# Values estimated by a neural network for possibly hypothetical materials (not simulated directly)

Ni3Si2Co in Pnna by ML-r²SCAN => bulk elastic modulus 214 GPa
Na4CuMo3O12 in P-1 by ML-r2SCAN+U => bulk elastic modulus 41.6 GPa
BaYCoMnO5 in Pm by ML-r²SCAN => bulk elastic modulus 138 GPa
NiSiTe in Pca21 by ML-r²SCAN => bulk elastic modulus 108 GPa
Sc2ZnPdO6 in P21/c by ML-r²SCAN => bulk elastic modulus 187 GPa
Ta5Mn in C2/m by ML-r²SCAN => bulk elastic modulus 211 GPa
Cs6RbGeAs7S15 in P1 by ML-r²SCAN => bulk elastic modulus 11.1 GPa
MgLu2Zr4O12 in Pnma by ML-r²SCAN => bulk elastic modulus 178 GPa
SiB2S3 in R-3 by ML-r2SCAN+rVV10 => bulk elastic modulus 31.2 GPa
Mo3As7Ir3I8Cl8 in Fm-3m by ML-r²SCAN => bulk elastic modulus 27.8 GPa
zinc diarsenide (ZnAs2) in I4122 by ML-r2SCAN+rVV10 => bulk elastic modulus 58 GPa
NiSnTeO6 in P-31c by ML-r2SCAN+U => bulk elastic modulus 170 GPa